Predictions of a model fitted to DFT for materials that may not exist (not calculations).

ML-DFT-r2SCAN predicts that triclinic Hf12MnNb3Fe2Ru6 (space group P1, no. 1) has a Poisson ratio of 0.297. ML-DFT-r2SCAN predicts that tetragonal SrAlSn6 (space group P4/mmm, no. 123) has a Poisson ratio of 0.378. ML-r²SCAN+rVV10 predicts that Ba6Au2As (space group C2/m) has a Poisson ratio of 0.314. ML-DFT-r2SCAN predicts that trigonal La9Bi3O2 (space group P-3m1, no. 164) has a Poisson ratio of 0.288. ML-DFT-r2SCAN gives hexagonal HfTe (space group P6_3/mmc, no. 194) a Poisson ratio of 0.261. ML-r²SCAN+rVV10 gives trigonal K2Y2In4Ag2Au3 (space group P-3m1, no. 164) a Poisson ratio of 0.299. ML-DFT-r2SCAN predicts that tetragonal MgBeZn2S4 (space group I-42m, no. 121) has a Poisson ratio of 0.296. ML-DFT-r2SCAN predicts that hexagonal Lu3Sb2Se (space group P6_3/mmc, no. 194) has a Poisson ratio of 0.245. ML-r²SCAN+rVV10 gives ZnTiO4 (space group Imma) a Poisson ratio of 0.335. ML-DFT-r2SCAN gives hexagonal Y3Mg2Pt3 (space group P6_3/mcm, no. 193) a Poisson ratio of 0.354. ML-r²SCAN+rVV10 gives monoclinic Si13H22O (space group P2_1, no. 4) a Poisson ratio of 0.255. ML-DFT-r2SCAN predicts that trigonal V10Sb6B (space group P-31m, no. 162) has a Poisson ratio of 0.204. ML-DFT-r2SCAN gives monoclinic ScMg2Th2Zn2 (space group C2/m, no. 12) a Poisson ratio of 0.299. ML-DFT-r2SCAN gives SrY2(PO4)2F2 (space group P212121) a Poisson ratio of 0.285. ML-DFT-r2SCAN predicts that Ca4SeTe3 (space group P4/mmm) has a Poisson ratio of 0.228. ML-DFT-r2SCAN predicts that orthorhombic ZrPdP (space group Pnma, no. 62) has a Poisson ratio of 0.319. ML-DFT-r2SCAN gives orthorhombic ZrNb2Mo (space group Immm, no. 71) a Poisson ratio of 0.366. ML-DFT-r2SCAN predicts that tetragonal Hf2Zn3Cu (space group P4mm, no. 99) has a Poisson ratio of 0.302. ML-DFT-r2SCAN gives Ti2BMo2 (space group R-3m) a Poisson ratio of 0.312. ML-DFT-r2SCAN gives tetragonal NiRh4CuIn2 (space group P4/mmm, no. 123) a Poisson ratio of 0.334. ML-DFT-r2SCAN predicts that cubic Sm3SiC (space group Pm-3m, no. 221) has a Poisson ratio of 0.210. ML-r²SCAN+U gives trigonal CaAlIO6 (space group P312, no. 149) a Poisson ratio of 0.269. ML-DFT-r2SCAN gives La6Be2Pd13Pt9 (space group C2/m) a Poisson ratio of 0.351. ML-DFT-r2SCAN predicts that orthorhombic PrNd7Ta24MoRu7 (space group Pca2_1, no. 29) has a Poisson ratio of 0.334.